According to ML-r²SCAN, a Be₃Ta electrode on amorphous SiO₂ (remark: a learned potential made the glass) has a unrelaxed work of separation of 2.27 J/m².
According to ML-r2SCAN with HSE06 band edges, a V₃Pd/AlN(101̄0) stack (remark: this method failed a lab check) has an electron barrier of 2.57 eV.